# Predictions of a model fitted to DFT for real and hypothetical materials (not first-principles results)

formula & symmetry & functional & absorption cross section per particle volume (C_abs/V) for a small sphere immersed in water, 400 to 700 nm [μm²/μm³] \\
\hline
CMg2Ni & P6mm, hexagonal & ML-DFT-r2SCAN & 18.2 \\
Ca3RhSr & Pm-3m, cubic & ML-DFT-r2SCAN & 37.6 \\
YSc3C2Te2 & P3m1 & ML-DFT-r2SCAN & 13.5 \\
AsPd5Si & P4/mmm, tetragonal & ML-DFT-r2SCAN & 15.7 \\